Output of a DFT surrogate for real and hypothetical materials.

monoclinic Y6Sb5Se in C2/m was studied in ML-r2SCAN, where its ρλ figure of merit along the worst transport axis equals 41.4 ×10⁻¹⁶ Ω m². Within ML-r2SCAN, CePtAl4Si2 in P4/mmm is found to have a ρλ figure of merit along the worst transport axis of 45.3 ×10⁻¹⁶ Ω m². Rh2MnSi in I4/mmm was studied in ML-r2SCAN, where its ρλ figure of merit along the worst transport axis equals 35.8 ×10⁻¹⁶ Ω m². orthorhombic V4MgRu3 in Pmmm was studied in ML-r2SCAN, where its ρλ figure of merit along the worst transport axis equals 34.0 ×10⁻¹⁶ Ω m².